Within ML-DFT (r2SCAN), Sn and Sr on each other's sites in SrMg5Sn2 (Immm) (charge: 0) is found to have an energy to exchange two nearby atoms of 2.75 eV. Ge and V on each other's sites in VGe2 (P-6) (charge: 0) was studied in ML-DFT (r2SCAN), where its energy to exchange two nearby atoms equals 3.31 eV.